Approximate values from a learned model for materials that may not exist:

| crystal | symmetry | case | method | remark | result |
|---|---|---|---|---|---|
| AgIr | Pm$\bar{3}$m, No. 221 | neutral V$_\text{Ag}$, Ag-rich | ML-r2SCAN | - | defect formation enthalpy ΔH$_{f}$ 0.49 eV |
| amorphous Sb29As10Ge8Se53 | - | - | ML-HSE06 | a learned potential made the glass | predicted electronic gap not counting tail states 1.87 eV |
| Nb(110)/W$_{2}$C(111) (ζ-Fe2N type) interface | - | - | ML-r2SCAN+rVV10 | this method failed a lab check | ideal work of separation 4.40 J m-2 |
| Sr$_{4}$Cu$_{2}$Sc$_{2}$O$_{9}$ | P2$_{1}$3, No. 198 | - | ML-r2SCAN | - | predicted E$_{gap}$ 1.39 eV |
| stannite Ag$_{2}$CdSnS$_{4}$ | - | As$_\text{S}$ | ML-HSE06 | further charges may be stable | ε(0/-) − E$_{v}$ 1.07 eV |
| Sr6Si2Se | P21/c | - | ML-r2SCAN | - | effective mass of holes 3.5 mₑ |
| Ru(0001) (P6$_{3}$/mmc)/TiPtGe(100) (F$\bar{4}$3m) interface | - | - | ML-r2SCAN+rVV10 with HSE06 band edges | this method failed a lab check | barrier height Φ$_{Bn}$ 1.10 eV |
| Y$_{2}$Au$_{4}$Ga$_{3}$Al | P$\bar{4}$m2, No. 115 | neutral V$_\text{Au}$, Au-rich | ML-r2SCAN | - | defect formation enthalpy ΔH$_{f}$ 1.21 eV |
| Sr$_{4}$SbPSe | I4mm, No. 107 | at 300 K | ML-r2SCAN | - | lattice thermal conductivity without isotope scattering 1.02 W m-1 K-1 |
| monolayer Bi2Se3 on Pd(100) | - | - | ML-r2SCAN+rVV10 with HSE06 band edges | this method failed a lab check | barrier height Φ$_{Bn}$ -0.47 eV |
| K$_{6}$Na$_{3}$GaAs$_{4}$ | P6$_{3}$/mmc, No. 194 | Na$_\text{Ga}$ | ML-r2SCAN+rVV10 with HSE06 band edges | further charges may be stable | ε(+/0) − E$_{v}$ 0.39 eV |
| a-TiO$_{2}$–Bi$_{2}$O$_{3}$–WO$_{3}$ (63 mol% TiO$_{2}$, 21.2 mol% Bi$_{2}$O$_{3}$, 15.8 mol% WO$_{3}$) | - | - | ML-r2SCAN+rVV10 | a learned potential made the glass | material density 6.32 g/cm3 |
| YNMO | R3, No. 146 | - | ML-HSE06 | - | E$_{f}$ -2.68 eV/atom |
| MgRe2Li | I4/mcm | - | ML-PBEsol | - | compression modulus 119 GPa |
| Ti2WB2 | P4/mbm | - | ML-r2SCAN | - | compression modulus 244 GPa |
| Lu in contact with Si(110) | - | - | ML-r2SCAN | - | specific interface energy γ$_{i}$ -1.69 J m-2 |
| cesium nitrate | P3$_{1}$, No. 144 | V$_\text{N}$ | ML-r2SCAN with HSE06 band edges | further charges may be stable | ε(0/-) − E$_{v}$ 3.58 eV |
| tin | I4$_{1}$/amd, No. 141 | Se in dilute solid solution | ML-r2SCAN | - | solution energy referenced to the solute's elemental chemical potential -0.20 eV |
| Er$_{2}$Si$_{9}$Ga$_{3}$ | Cmcm, No. 63 | (100) surface | ML-RPBE | - | RPBE adsorption energy of CO -0.67 eV |
| LuHfScVBi$_{4}$ | P4/nmm, No. 129 | - | ML-r2SCAN+rVV10 | - | plasma energy 3.48 eV |
| single-layer WS$_{2}$ supported on TiN(110) | - | - | ML-r2SCAN+rVV10 with HSE06 band edges | this method failed a lab check | barrier height Φ$_{Bn}$ 0.32 eV |
| a-Ta$_{2}$O$_{5}$–SrO–Al$_{2}$O$_{3}$ (34.1 mol% Ta$_{2}$O$_{5}$, 55.1 mol% SrO, 10.9 mol% Al$_{2}$O$_{3}$) | - | - | ML-HSE06 | a learned potential made the glass | predicted gap with tail states 5.05 eV |
| Ir$_{5}$Al$_{3}$Ge$_{2}$ | R$\bar{3}$m, No. 166 | - | ML-r2SCAN | - | compression modulus 234 GPa |
| Ag$_{2}$Nb$_{2}$Co | P$\bar{4}$2$_{1}$m, No. 113 | - | ML-r2SCAN | - | plasma energy 3.09 eV |